Task: estimate the ML-r2SCAN+U result for SrLiO(BiO3) (Pnma, #62).
Answer: maximum longitudinal phonon frequency at the Gamma point 685 cm-1